These calculated values have been blurred a little, so none is exact

bixbyite Sc2O3, Zr_Sc-H_i complex by approximate HSE06 => 0/-2 level below the conduction band minimum 0.61 eV
rutile SnO2 (P42/mnm), Sb_Sn-V_O pair by approximate HSE06 => binding energy with the Fermi level at the valence band's top -1.03 eV
monoclinic HfO2 (P21/c), S at an O site paired with a V_Hf vacancy by approximate HSE06 (remark: the host may rearrange around S_O–v_Hf(+4); S_O–v_Hf(0) can rearrange into a lower defect; S_O–v_Hf can rearrange into a lower defect) => transition level for +4/0 relative to the VBM 2.91 eV
hexagonal GaN, In_Ga-Li_Ga pair by approximate HSE06 => ε(+1/0) measured down from the conduction band edge 2.11 eV
silicon, one Au atom in place of a host Si atom and substitutional In on the Si site side by side by approximate HSE06 (remark: at or just beyond a band edge in HSE06) => ε(+2/+1) referenced to the valence band edge -0.01 eV
diamond-cubic Ge (Fd-3m), Bi on Ge's site next to S on Ge's site by approximate HSE06 => binding energy with the Fermi level at the conduction band's bottom 1.45 eV
SiC (F-43m), As_Si with a neighbouring V_Si with charge +1, 3C by approximate HSE06 (remark: In r2SCAN the search met a form with two or more host atoms on other elements' sites, 2.7 eV under the path's top; The program warned of excitonic_instability at the lowest form or on the highest hop, so an electronic state may not be the lowest; At the highest saddle the closed shell isn't the lowest electronic state; If the spin changes on the way, to 2 unpaired electrons, the barrier in r2SCAN could be as low as 5.59 eV; If the spin changes on the way, to 2 unpaired electrons, the barrier in HSE06 could be as low as 6.25 eV) => hopping barrier for long-range diffusion (in all three dimensions) 7.35 eV
β-Ga2O3 (C2/m), Si at a site normally held by Ga immediately neighbouring an empty Ga lattice site by approximate HSE06 (remark: the host may rearrange around Si_Ga–v_Ga(+1); Si_Ga–v_Ga can rearrange into a lower defect; v_Ga can rearrange into a lower defect) => complex binding energy, Si_Ga(+1) + v_Ga(0) → Si_Ga–v_Ga(+1) 1.25 eV
wurtzite AlN (P63mc), beryllium in place of one aluminum atom paired with silicon substituting for aluminum by approximate HSE06 => binding energy with pair and constituents neutral 5.06 eV
C (Fd-3m), substitutional Be on the C site as a nearest neighbour of Mg substituting for C by approximate HSE06 => fixed-charge binding energy (q = -1) 5.73 eV
rhombohedral LaAlO3, H at an interstitial site and Mg on the Al sublattice on neighbouring sites by approximate HSE06 => thermodynamic charge transition level (+2/+1) from the valence band -0.19 eV
MgO (Fm-3m), Ag migration by the interstitial mechanism, rock-salt, charge +1 by approximate r2SCAN => hopping barrier for long-range diffusion (in all three dimensions) 0.03 eV
zinc-blende ZnS (F-43m), S vacancy directly beside a vacancy on the Zn sublattice by approximate HSE06 (remark: the host may rearrange around v_S–v_Zn(+2)) => +2/0 charge-state transition energy above the VBM -0.12 eV
tungstenite (WS2) (P63/mmc), vacancy on the W site by approximate HSE06 (remark: v_W(-3) may not be converged) => -2/-3 level relative to the VBM 1.38 eV
C-type Y2O3, F on O's site next to Ge on Y's site by approximate HSE06 (remark: some electrons of F_O–Ge_Y(-4) may be the host's own; the host may rearrange around F_O–Ge_Y(-4)) => ε(-2/-4) measured down from the conduction band edge 0.41 eV
zinc-blende GaP (F-43m), Te in place of one P atom paired with a V_P vacancy by approximate HSE06 (remark: Te_P–v_P can rearrange into a lower defect; v_P can rearrange into a lower defect) => binding energy (positive if they attract) (between neutral defects) 2.25 eV
beta-Si3N4 (P63/m), O_N substitution next to a phosphorus atom occupying a silicon site by approximate HSE06 (remark: the host may rearrange around O_N(-1)) => reaction energy gain for O_N(-1) + P_Si(-1) → O_N–P_Si(-2) 2.32 eV
zinc-blende GaAs (F-43m), substitutional Zn on the Ga site adjacent to the Te-on-As substitution by approximate HSE06 => pair binding energy for a Fermi level at mid-gap 0.36 eV
GeO2 (P3121), interstitial As diffusion, α-quartz, charge +3 by approximate r2SCAN => hopping barrier for long-range diffusion (along [0 1 0]) 0.82 eV
α-Al2O3, N atom occupying an O site next to Zr in place of one Al atom by approximate HSE06 => location of ε(-1/-2) above the valence band edge 8.23 eV
monoclinic ZrO2, Ti at a Zr site by approximate HSE06 => transition level for -1/-2 relative to the VBM 5.16 eV
BN (F-43m), mobile interstitial H carrying total charge +1, zinc-blende by approximate r2SCAN => migration barrier (in all three dimensions) 0.31 eV
rock-salt TiN, Cr on the Ti site paired with a Ti vacancy by approximate r2SCAN (remark: The lowest form has the vacancy as far from the guest as the definition allows, so they may repel, and be kept together only by the definition) => energy barrier for diffusion (excluding formation) (in all three dimensions) 3.82 eV
ZnO, Mg interstitial, q = +2, wurtzite by approximate HSE06 => diffusion barrier (within the (0 0 1) plane) 1.49 eV